Predictions of a model fitted to DFT for known or invented materials.

Q: What does ML-r²SCAN+rVV10 give for RuAl (100) (Pm-3m) deposited on Cu2CdSiTe4 (001) (I-42m) (remark: this method failed a lab check)?
A: The work of separation is 3.2 J m⁻².

Q: What does ML-PBEsol + SOC give for Ti3Ir2Pt (Cmmm, orthorhombic)?
A: The electrical resistivity at 300 K is 25 μΩ·cm.